{"compound": "Ru₃Zn", "space_group": "#164", "method": "ML-DFT (r2SCAN)", "resistivity × MFP along the best axis [×10⁻¹⁶ Ω m²]": 6.47}
{"compound": "MgNiSn₃", "space_group": "#11", "method": "ML-DFT (r2SCAN)", "resistivity × MFP along the best axis [×10⁻¹⁶ Ω m²]": 13.0}
{"compound": "La₂CoPdSe₄", "space_group": "#38", "method": "ML-DFT (r2SCAN)", "resistivity × MFP along the best axis [×10⁻¹⁶ Ω m²]": 90}
{"compound": "La₅Mg₅In₆Au₃", "space_group": "#15", "method": "ML-DFT (r2SCAN)", "resistivity × MFP along the best axis [×10⁻¹⁶ Ω m²]": 23.9}
{"compound": "LaLuFe₂Co₂Sn₄", "space_group": "#6", "method": "ML-DFT (r2SCAN)", "resistivity × MFP along the best axis [×10⁻¹⁶ Ω m²]": 26.4}
{"compound": "CaNi₅Ga₂", "space_group": "#71", "method": "ML-DFT (r2SCAN)", "resistivity × MFP along the best axis [×10⁻¹⁶ Ω m²]": 10.6}
{"compound": "ScMoAl", "space_group": "#38", "method": "ML-DFT (r2SCAN)", "resistivity × MFP along the best axis [×10⁻¹⁶ Ω m²]": 16.5}
{"compound": "Sc₄CNSe₂", "space_group": "#10", "method": "ML-DFT (r2SCAN)", "resistivity × MFP along the best axis [×10⁻¹⁶ Ω m²]": 16.6}
{"compound": "TiW5", "space_group": "Cmmm", "method": "ML-DFT (r2SCAN)", "resistivity × MFP along the best axis [×10⁻¹⁶ Ω m²]": 9.1}
{"compound": "Zr₈Fe₂Sn", "space_group": "#12", "method": "ML-DFT (r2SCAN)", "resistivity × MFP along the best axis [×10⁻¹⁶ Ω m²]": 21.9}
{"compound": "LaPtCuGa₂", "space_group": "#64", "method": "ML-DFT (r2SCAN)", "resistivity × MFP along the best axis [×10⁻¹⁶ Ω m²]": 11.3}
{"compound": "Ir2Au2Sb", "space_group": "P4/mbm", "method": "ML-r2SCAN+rVV10", "resistivity × MFP along the best axis [×10⁻¹⁶ Ω m²]": 11.1}
{"compound": "CaLaRh₁₀", "space_group": "#47", "method": "ML-DFT (r2SCAN)", "resistivity × MFP along the best axis [×10⁻¹⁶ Ω m²]": 7.3}
{"compound": "Sc13Ag2", "space_group": "P-1", "method": "ML-DFT (r2SCAN)", "resistivity × MFP along the best axis [×10⁻¹⁶ Ω m²]": 26.8}
{"compound": "LiPtAu₄", "space_group": "#38", "method": "ML-DFT (r2SCAN)", "resistivity × MFP along the best axis [×10⁻¹⁶ Ω m²]": 10.7}
{"compound": "Mg5NbSn2", "space_group": "I4/mmm", "method": "ML-DFT (r2SCAN)", "resistivity × MFP along the best axis [×10⁻¹⁶ Ω m²]": 16.9}
{"compound": "Ti₄CuO₂", "space_group": "#166", "method": "ML-DFT (r2SCAN)", "resistivity × MFP along the best axis [×10⁻¹⁶ Ω m²]": 16.4}
{"compound": "Pt₂Ni₂Zn₃", "space_group": "#12", "method": "ML-DFT (r2SCAN)", "resistivity × MFP along the best axis [×10⁻¹⁶ Ω m²]": 9.5}
{"compound": "La₃Mg₄Zn₁₈Au₈", "space_group": "#187", "method": "ML-DFT (r2SCAN)", "resistivity × MFP along the best axis [×10⁻¹⁶ Ω m²]": 12.1}
{"compound": "Ni2Ru3Rh6", "space_group": "P-1", "method": "ML-DFT (r2SCAN)", "resistivity × MFP along the best axis [×10⁻¹⁶ Ω m²]": 8.3}
{"compound": "Fe₃Pt", "space_group": "#47", "method": "ML-DFT (r2SCAN)", "resistivity × MFP along the best axis [×10⁻¹⁶ Ω m²]": 8.4}
{"compound": "Ca₂Ir₄InCr₃", "space_group": "#115", "method": "ML-DFT (r2SCAN)", "resistivity × MFP along the best axis [×10⁻¹⁶ Ω m²]": 20.4}
{"compound": "Nb₃Te₄", "space_group": "#12", "method": "ML-DFT (r2SCAN)", "resistivity × MFP along the best axis [×10⁻¹⁶ Ω m²]": 28.9}
{"compound": "Mg₇GaBi₃Pd₉", "space_group": "#162", "method": "ML-DFT (r2SCAN)", "resistivity × MFP along the best axis [×10⁻¹⁶ Ω m²]": 15.0}
{"compound": "BaY₃Ga₂Pd₃", "space_group": "#5", "method": "ML-DFT (r2SCAN)", "resistivity × MFP along the best axis [×10⁻¹⁶ Ω m²]": 16.4}
{"compound": "La8Zn5Pd", "space_group": "I-4", "method": "ML-DFT (r2SCAN)", "resistivity × MFP along the best axis [×10⁻¹⁶ Ω m²]": 33.1}
{"compound": "LaAlFe₆Si₂Ge₃", "space_group": "#123", "method": "ML-DFT (r2SCAN)", "resistivity × MFP along the best axis [×10⁻¹⁶ Ω m²]": 21.6}
{"compound": "Ti₃Cr₆CoGe₆Rh₂", "space_group": "#164", "method": "ML-DFT (r2SCAN)", "resistivity × MFP along the best axis [×10⁻¹⁶ Ω m²]": 26.0}
{"compound": "V6AsAl5", "space_group": "Immm", "method": "ML-DFT (r2SCAN)", "resistivity × MFP along the best axis [×10⁻¹⁶ Ω m²]": 18.7}
{"compound": "K₂SrIn₇", "space_group": "#63", "method": "ML-DFT (r2SCAN)", "resistivity × MFP along the best axis [×10⁻¹⁶ Ω m²]": 30.2}
{"compound": "Zr2GaRh3", "space_group": "P4/mmm", "method": "ML-DFT (r2SCAN)", "resistivity × MFP along the best axis [×10⁻¹⁶ Ω m²]": 8.9}
{"compound": "Mg3Al3GaSnIr", "space_group": "P1", "method": "ML-DFT (r2SCAN)", "resistivity × MFP along the best axis [×10⁻¹⁶ Ω m²]": 14.9}